Pb3Cu3V2O2F24 (space group Imm2)
functional: ML-DFT-r2SCAN
r2SCAN gap without the coupling: 1.4 eV

InSi5NF5I3 (space group P-1)
functional: ML-r²SCAN+rVV10
predicted band gap with spin-orbit coupling: 2.1 eV